Rough figures, taken from calculations and perturbed at random.

Property: work of adhesion W_adh for rigid separation; system: monolayer phosphorene supported on IrTe2; approximate r²SCAN+rVV10 value: about 0.93 J m⁻².
The entry for crystalline Ti3WC4 on an Al2O3 substrate, with 2 O/nm² at the interface (remark: a learned potential made the glass) records the approximate DFT (r2SCAN) work of adhesion W_ad for rigid separation as about 2.3 J m⁻².
Result for interstitial palladium diffusion in cuprite cuprous oxide (Pn-3m, q=0), approximate hybrid DFT (HSE06) level, three-dimensional migration energy: about 0.44 eV.
As for Fm-3m GeTe(100) on P4/nmm CaHCl(001), the ΔE_v (GeTe relative to CaHCl) with approximate r²SCAN+rVV10 with HSE06 band edges comes out at 2.9 eV.
The approximate hybrid DFT (HSE06) number for the E_seg (relative to bulk AlN) of Zn substituting for Al or Ga at the AlN/GaN(0001) interface (2.85·10¹⁴ at./cm²) is -0.2 eV.
The predicted complex binding energy (neutral defects, > 0 is attractive) for a complex of a nitrogen self-interstitial and a scandium dopant on an aluminum site in wurtzite aluminum nitride (P6_3mc), using approximate hybrid DFT (HSE06), is about 0.10 eV.
Going by approximate r²SCAN+rVV10, the work of separation for a film of TaSb2 (10-1) on V3Si (100) should be about 1.8 J m⁻².
Within the approximate r²SCAN (Ansatz, unrelaxed) approximation, the segregation energy relative to the bulk for Al for Si in plane 2 (site 3, with 4 Si as neighbours) at a contact of amorphous Ni0.50Si0.50 on Si, sample 4 takes the value about -0.22 eV.
The acceptor ionization energy (0/-) obtained with approximate DFT (r2SCAN) for a complex of a vacancy on the germanium sublattice and a carbon dopant on a silicon site in zincblende Si0.5Ge0.5 (ordered alloy structure) (remark: C_Si–v_Ge(0) can rearrange into a lower defect; C_Si–v_Ge(-1) can rearrange into a lower defect) is about 0.12 eV.
What does approximate DFT (r2SCAN) give for the solute-vacancy binding energy (positive = attractive) of V_W-mediated Zr_W diffusion in bcc tungsten (Im-3m)? about 0.26 eV.
[approximate hybrid DFT (HSE06)] The complex binding energy (neutral defects, > 0 is attractive) for a complex of an oxygen interstitial defect and a phosphorus dopant on a silicon site in zincblende Si0.5Ge0.5 (ordered alloy structure) (remark: P_Si–O_i(+1) can rearrange into a lower defect; P_Si(+1) can rearrange into a lower defect) is about 0.3 eV.
Approximate dielectric-dependent hybrid + spin-orbit coupling puts the ΔE_c (BaZrO3 relative to Ba0.5Ca0.5ZrO3) for the BaxCa1−xZrO3 (x = 0.5)/BaZrO3 interface (substrate: Ba0.5Ca0.5ZrO3(001)) (remark: this method failed a lab check: barrier for electrons) at about -0.12 eV.
Turning to I4/mmm Pa(101) on Pnma PbBi2S4(100) (remark: this method failed a lab check: a barrier's change between two metals on one substrate), the approximate r²SCAN+rVV10 with HSE06 band edges hole barrier height amounts to 1.41 eV.
At the approximate DFT (r2SCAN) level, the highest TS energy among impurity hops for V_Mo-mediated Ti_Mo diffusion in bcc molybdenum (Im-3m) is about 1.84 eV.
